A fitted model's guesses for real and hypothetical materials

rhombohedral Sc3ZrSiN5 [#160] was studied in ML-r2SCAN meta-GGA, where its bulk modulus equals 207 GPa.

Within ML-r2SCAN meta-GGA, monoclinic YSbF8 [#11] is found to have a formation energy of -3.2 eV per atom.